# ML estimates for real and hypothetical materials (not first-principles results)

- amorphous Si52La31Sc17 oxide: an ML model of a learned potential ρ 3.96 g/cm3
- orthorhombic V2RhCo intermetallic [No. 38]: ML-r2SCAN, from the Fermi surface ⟨ħω_p⟩ 2.60 eV
- cubic ZrRh3(111) on tetragonal AgAlSe2(101): ML-r2SCAN+rVV10 with HSE06 band edges (remark: this method failed a lab check) ΦBn 0.82 eV
- CuAu(101)/C(110) (diamond type): ML-r2SCAN+rVV10 with HSE06 band edges ΦBn 4.04 eV
- tetragonal Li8N2Te [No. 109], point defect Te_i: ML-r2SCAN with HSE06 band edges (remark: further charges may be stable) E(0/-1) - E_VBM 2.16 eV
- film of rhombohedral Mo3Te4(10-11) on rhombohedral PtTe(0001), fit 2: ML-r2SCAN+rVV10 (remark: this method failed a lab check) work of separation 0.41 J m⁻²
- single-layer phosphorene/Ir(111): ML-r2SCAN+rVV10 work per unit area to rigidly separate the interface 3.42 J m⁻²
- monoclinic LaYIn10Co4 intermetallic [No. 6]: ML-r2SCAN unscreened plasma frequency 2.25 eV
- monoclinic calcium tungsten oxide (110) [No. 15], from the bulk band edges: ML-HSE06 ionization potential (IP) 6.73 eV
- P-3m1 NiTe2(0001) on P63/mmc AuSn(0001), fit 2: ML-r2SCAN+rVV10 (remark: this method failed a lab check) work of separation 1.20 J m⁻²
- tetragonal Cu2CdSnTe4(101) grown on monoclinic SnNb2O6(11-1): ML-r2SCAN+rVV10 with HSE06 band edges band offset VBM(Cu2CdSnTe4) − VBM(SnNb2O6) 1.46 eV
- rhombohedral CsMg2(EuO3)F2 [No. 167], point defect v_Eu^0, under europium-rich conditions: ML-r2SCAN formation enthalpy 9.97 eV
- interface between V5Si3 and AlGaN2(10-10): ML-r2SCAN with HSE06 band edges (remark: this method failed a lab check) ΦBn 1.66 eV
- orthorhombic CaRuBi intermetallic [No. 74]: ML-r2SCAN estimated band-gap energy 0.00 eV
- amorphous Mo45Hf35Zr20 oxide: ML-r2SCAN with HSE06's shift (remark: a learned potential made the glass; this method failed a lab check) estimated Tauc gap 4.03 eV
- orthorhombic Sc2V2ZnSb3P2 [No. 38]: ML-r2SCAN+rVV10 unscreened plasma frequency 2.05 eV
- monoclinic rubidium aluminum yttrium sulfide (Rb3Al2YS6) [No. 12]: ML-r2SCAN+rVV10 estimated band-gap energy 2.90 eV
- amorphous SiO2/HfO2 interface modified by an oxide layer of 75 at.% In and 25 at.% Y on a cation basis: ML-r2SCAN (remark: a learned potential made the glass; this method failed a lab check; the HfO2 is largely crystalline) Vth shift -0.210 V
- monoclinic sodium thallium chloride (NaTlCl4) [No. 14]: ML-DD-r2SCANH with spin-orbit coupling estimated band-gap energy 4.93 eV
- orthorhombic La6AlIr intermetallic [No. 16]: ML-r2SCAN shear modulus μ 15.1 GPa
- Ce5AmN6 [C2/m], (31-2) surface: an ML model of the study of adsorption in HSE06 (starting from r2SCAN's structures) hydrogen adsorption energy calculated with the HSE06 hybrid functional -0.64 eV
- CaPd3Rh4O12 [Im-3]: ML-r2SCAN estimated band-gap energy 0.00 eV
- a-Se-S-Sb-Ge (31 at.% S, 13 at.% Sb and 13 at.% Ge, balance Se): ML-r2SCAN+rVV10 (remark: a learned potential made the glass) ρ 3.92 g/cm3
- rhombohedral CaHfTi2C2N2 [No. 160]: ML-r2SCAN estimated band-gap energy 0.00 eV
- Zn0.1875Cd0.8125S/MgTe on CdTe(001): ML-HSE06 + spin-orbit coupling (remark: this method failed a lab check) band offset VBM(Zn0.1875Cd0.8125S) − VBM(MgTe) -0.10 eV
- Co-Hf-Ta metallic glass (12 at.% Hf and 12 at.% Ta, balance Co): ML-r2SCAN (remark: a learned potential made the glass) ρ 11.40 g/cm3
- cubic ordered ZnTe0.25S0.75 [No. 215], single Te ↔ Zn site swap, charge: 0: ML-r2SCAN+rVV10 formation energy of a pair of neighbouring anti-site defects 5.54 eV
- tetragonal ordered Ta3Te0.125Se0.875 [No. 129]: ML-r2SCAN+rVV10 unscreened plasma frequency 2.91 eV
- K6Y3InAu3 [P6/mmm], Y and In on each other's sites, charge: 0: ML-r2SCAN formation energy of a pair of neighbouring anti-site defects 1.41 eV
- monoclinic RaMo2TeO9 [No. 4]: ML-HSE06 high-frequency dielectric constant 4.04
- interface between Au and BAs(110): ML-r2SCAN interfacial energy γ 1.27 J m⁻²
- triclinic sodium cobalt oxide (Na10Co4O9) [No. 2]: ML-r2SCAN+U me* 0.56 mₑ